Q: What does ML-GW (G0W0@r2SCAN) give for NaCuS (space group Pnma)?
A: The estimated band gap is 2.74 eV.

Task: estimate the ML-r2SCAN+rVV10 with HSE06 band edges result for substitutional oxygen on the antimony site (OSb) in aluminum antimonide (space group P6$_3$mc) (remark: further charges may be stable).
Answer: transition level above valence band (0/-1) 0.67 eV